Machine-learning estimates, not calculations

With surrogate HSE06, we obtain for the O_In-S_O complex in bixbyite In2O3 (Ia-3) (remark: shallow levels aren't counted) a +3/+1 level below the conduction band minimum of 0.79 eV.

With ML-HSE06, we obtain for Cd on Ca's site next to interstitial N in fluorite CaF2 (remark: shallow levels aren't counted) a +3/+2 thermodynamic level below the CBM of 8.56 eV.

With surrogate HSE06, we obtain for magnesium substituting for hafnium paired with a chromium interstitial in monoclinic HfO2 (P21/c) (remark: shallow levels aren't counted) a CBM-referenced depth of ε(-1/-2) of 1.27 eV.

With ML-HSE06, we obtain for the Ag-on-Zr substitution immediately neighbouring a single Hf atom replacing Zr in monoclinic ZrO2 (P21/c) (remark: shallow levels aren't counted) an energy of the +1/0 transition below the conduction band bottom of 4.74 eV.